# Values estimated by a neural network for known or invented materials (not simulated directly)

## Zr3Ir2PtGeIn2 (Cmcm)
ML-DFT-r2SCAN results
density: 11.2 g/cm³

## YbBrCl2 (C2/m)
ML-r2SCAN+rVV10 results
density: 4.54 g/cm³